Estimated by a model fitted to DFT

According to surrogate HSE06, a nearest-neighbor $\mathrm{Ca_{Zn}}$–$\mathrm{P_{Zn}}$ pair in Se1 Zn1 has a binding energy (neutral pair from neutral constituents, > 0 is attractive) of 0.33 eV. At the ML-estimated HSE06 level, a nearest-neighbor $\mathrm{In_{Al}}$–$\mathrm{Zn_{Al}}$ pair in α-Al$_{2}$O$_{3}$ shows a binding energy ($\mathrm{In_{Al}}$ (q = 0) + $\mathrm{Zn_{Al}}$ (q = 0) → ($\mathrm{In_{Al}}$–$\mathrm{Zn_{Al}}$) (q = 0), > 0 is attractive) of 0.1 eV. According to surrogate HSE06, a nearest-neighbor $\mathrm{Fe_{Ga}}$–$\mathrm{Mn_{i}}$ pair in Ga1 In1 O4 Zn1 (P2/m) (ordered alloy structure) has a binding energy ($\mathrm{Fe_{Ga}}$ (q = 0) + $\mathrm{Mn_{i}}$ (q = +1) → ($\mathrm{Fe_{Ga}}$–$\mathrm{Mn_{i}}$) (q = +1), > 0 is attractive) of 0.86 eV. At the ML-HSE06 level, a nearest-neighbor $\mathrm{As_{Se}}$–$\mathrm{V_{W}}$ pair in 2H-WSe$_{2}$ (P6$_{3}$/mmc) shows a binding energy ($\mathrm{As_{Se}}$ (q = 0) + $\mathrm{V_{W}}$ (q = 0) → ($\mathrm{As_{Se}}$–$\mathrm{V_{W}}$) (q = 0), > 0 is attractive) of 0.83 eV.